Estimates from a network trained on simulations for materials that may not exist (not calculations).

## Pm-3m RuAl(110) on Fm-3m CaTe(100)
ML-r²SCAN+rVV10 results
remark: this method failed a lab check
interfacial work of separation: 1.4 J m⁻²

## P6_3/mmc Ti2AlN(0001)/R-3m YOF(0001) interface
ML-r²SCAN+rVV10 results
remark: this method failed a lab check
interfacial work of separation: 0.8 J m⁻²

## Pm-3m AuZn(110)/Fm-3m Au(111) interface
ML-r²SCAN+rVV10 results
remark: this method failed a lab check
interfacial work of separation: 2.4 J m⁻²

## Fm-3m Au(111) on I4/mcm Hf2Si(001)
ML-r²SCAN+rVV10 results
remark: this method failed a lab check
interfacial work of separation: 4.1 J m⁻²

## I-42d CuAlSe2(103) on Cmce P(010)
ML-r²SCAN+rVV10 results
remark: this method failed a lab check
interfacial work of separation: 0.3 J m⁻²

## P4_2/mnm TaO2(110)/Cmcm ZrSi(001) interface, coincidence cell 4
ML-r²SCAN+rVV10 results
remark: this method failed a lab check
interfacial work of separation: 1.8 J m⁻²

## Cm ScAl3N4(010) [wurtzite (11-20)]/I4_1/amd YPO4(110) interface, coincidence cell 2
ML-r²SCAN+rVV10 results
remark: this method failed a lab check
interfacial work of separation: 1.1 J m⁻²

## P2_1/c MoO2(10-1)/Immm RbO(013) interface, coincidence cell 3
ML-r²SCAN+rVV10 results
remark: this method failed a lab check
interfacial work of separation: 0.6 J m⁻²

## P-3m1 Co2AlSi2(11-20)/Cmcm CrB(111) interface
ML-r²SCAN+rVV10 results
remark: this method failed a lab check
interfacial work of separation: 3.7 J m⁻²

## Pm-3m KMgF3(100) on Fm-3m CaSe(100)
ML-r²SCAN+rVV10 results
remark: this method failed a lab check
interfacial work of separation: 0.7 J m⁻²

## P3_121 GeO2(10-10)/Pm-3m FeRh(111) interface
ML-r²SCAN+rVV10 results
remark: this method failed a lab check
interfacial work of separation: 2.9 J m⁻²

## C2/m In2Si2O7(110)/Fm-3m MgS(100) interface
ML-r²SCAN+rVV10 results
remark: this method failed a lab check
interfacial work of separation: 1.0 J m⁻²